amorphous P12Se58S30 by ML-r2SCAN+rVV10 (remark: a learned potential made the glass) → tensile modulus 11.2 GPa
melt-quenched amorphous Ge$_{35}$Si$_{4}$Sb$_{12}$Te$_{49}$ by ML-r2SCAN with HSE06's shift (remark: a learned potential made the glass; this method failed a lab check) → estimated E$_{Tauc}$ 0.48 eV
SnCoSc$_{2}$ (space group P4/mmm) by ML-DFT (r2SCAN) → G 50 GPa
La3MgAlS7 (space group P63), interstitial H by ML-r2SCAN with HSE06 band edges (remark: further charges may be stable) → charge-state transition level (+1/0) referenced to the VBM 2.06 eV